Approximate values from a learned model for materials that may not exist (not first-principles results):

| Formula | Space group | System | Functional | Remark | Result |
|---|---|---|---|---|---|
| triclinic Ga4OsRu2Mg | #2 | - | ML-r2SCAN+rVV10 | - | elastic shear modulus 85 GPa |
| amorphous Hf58Mo24Al18 oxynitride with 45% N | - | - | ML-r²SCAN | a learned potential made the glass | ε_s 22.1 |
| hexagonal Al5AsC3 | #189 | Al hopping between interstitial positions, ion charge: 3, path: the easiest | ML-r2SCAN on a learned potential's paths | - | migration energy ΔE_m 0.71 eV |
| TiO2 | C2/m | F on O's site, in the growth that favours it most | ML-r2SCAN with HSE06 band edges | further charges may be stable | defect formation energy E^f for a mid-gap Fermi level -1.46 eV |
| KTaO3–LaYO3 heterointerface on a (001) BaZr0.5Sn0.5O3 substrate | - | - | an ML model of a dielectric-dependent hybrid+SOC | this method failed a lab check | barrier height for holes going from the first layer to the second layer 0.28 eV |
| tetragonal Bi2GaIn9 | #123 | neutral Ga monovacancy (VGa), Ga-rich | ML-r2SCAN+rVV10 | - | ΔE_f 0.04 eV |
| tetragonal GaLu2 | #140 | - | ML-r2SCAN, quasi-harmonic to first order | - | mean linear thermal expansion coefficient at 300 K from r2SCAN 12.3 ppm/°C |
| TlPuBr6 | C2/m | - | ML-r2SCAN+rVV10 | - | enthalpy of formation -1.20 eV atom⁻¹ |
| In2AsP/amorphous Al0.8Si0.2O1.6 interface | - | - | ML-r2SCAN with hybrid band edges | a learned potential made the glass; this method failed a lab check | conduction band offset (CBO, the insulator relative to the semiconductor) 3.61 eV |
| RbSrSbS4 | Pnma | - | ML-r2SCAN+rVV10 | without LO-TO splitting | highest optical phonon frequency at Γ 415 cm^-1 |
| tetragonal Nb3Ho9B2N12O6 | #140 | - | ML-HSE | - | ε_inf 6.27 |
| monoclinic Ca3Rb2Br8 | #12 | - | ML-HSE | - | estimated VBM–CBM gap 5.87 eV |
| amorphous tungsten-molybdenum-silicon-boron (27 at.% W, 25 at.% Mo, 13 at.% Si and 35 at.% B) | - | - | ML-r²SCAN | a learned potential made the glass | mass density (ρ) 11.03 g/cm^3 |
| monoclinic LuTm2SmO6 | #5 | - | ML-r²SCAN | - | conduction-band effective mass 0.50 mₑ |
| CoB(001)/YAlO3(110) | - | - | ML-r2SCAN+rVV10 with HSE06 band edges | this method failed a lab check | Schottky barrier to the conduction band 3.34 eV |
| NaTlThCl6 | P-31c | - | ML-r2SCAN+rVV10 | - | conduction-band effective mass 12.3 mₑ |
| Mg2MnWN4 | P3m1 | - | ML-r²SCAN | - | estimated VBM–CBM gap 0.04 eV |
| triclinic C8H13CdCl2N5O4(1-13) slab | #2 | from the bulk band edges | ML-r²SCAN | - | ionization energy 6.76 eV |
| amorphous gallium-germanium-selenium (22 at.% Ga, 37 at.% Ge and 41 at.% Se) | - | - | ML-r2SCAN with HSE06's shift | a learned potential made the glass; this method failed a lab check | estimated Tauc gap 0.83 eV |
| In(101) deposited on KTaO3(110) | - | - | ML-r2SCAN+rVV10 with HSE06 band edges | - | Schottky barrier to the conduction band -0.57 eV |
| tetragonal MgCdSe2 | #122 | antisite Se on the Cd sublattice (SeCd) | ML-r2SCAN+rVV10 with HSE06 band edges | further charges may be stable | ε(0/+) − E_v 0.73 eV |
| orthorhombic SiAu3 | #71 | - | ML-r2SCAN+rVV10, from the Fermi surface | - | mean intraband plasma frequency 5.55 eV |
| Al2O3-SiO2-TiO2 glass (molar ratio 47.1:32.4:20.6) | - | - | ML-r²SCAN | a learned potential made the glass | formation energy per atom -3.07 eV atom⁻¹ |
| BiMgF5 | C2/c | - | ML-DD-r2SCANH with spin-orbit coupling | - | estimated VBM–CBM gap 8.34 eV |